Properties predicted by machine learning for real and hypothetical materials.

[ML-r2SCAN meta-GGA] ScHfCaGa3Al10 (space group P4mm): ρ(300 K) = 13.4 μΩ·cm
[ML-r2SCAN meta-GGA] SrPtIn2 (space group Cmcm): ρ(300 K) = 20.1 μΩ·cm
[ML-PBEsol+SOC] BaLi3Sn12Pt (space group P4/mnc): ρ(300 K) = 64 μΩ·cm
[ML-DFT (PBEsol)] Y6BeTe5 (space group C2/m): ρ(300 K) = 38.2 μΩ·cm
[ML-DFT (PBEsol)] Ni6RhZn (space group Fm-3m): ρ(300 K) = 5.7 μΩ·cm
[ML-r2SCAN meta-GGA] TiGaAl (space group Pnma): ρ(300 K) = 29.9 μΩ·cm
[ML-PBEsol+SOC] Ni2ZrSb (space group P63/mmc): ρ(300 K) = 58 μΩ·cm
[ML-PBEsol+SOC] ScSr2Sn (space group Fm-3m): ρ(300 K) = 92 μΩ·cm
[ML-DFT (PBEsol)] Co2HfGa (space group Fm-3m): ρ(300 K) = 14.1 μΩ·cm
[ML-PBEsol+SOC] Sr2Sb (space group I4/mmm): ρ(300 K) = 104 μΩ·cm
[ML-r2SCAN meta-GGA] SrHf4Sn5 (space group I4/m): ρ(300 K) = 48 μΩ·cm
[ML-r2SCAN meta-GGA] Ti2V3Si4 (space group P21/c): ρ(300 K) = 43.1 μΩ·cm
[ML-r2SCAN meta-GGA] Ti2ReH (space group I-4m2): ρ(300 K) = 19.0 μΩ·cm
[ML-r2SCAN meta-GGA] Hf2ScVGe4Pt (space group Cmcm): ρ(300 K) = 61 μΩ·cm
[ML-DFT (PBEsol)] Hf9Cu2RuO16 (space group I4mm): ρ(300 K) = 54 μΩ·cm
[ML-r2SCAN meta-GGA] Sr2Zr2ScTi3Si6 (space group R-3m): ρ(300 K) = 72 μΩ·cm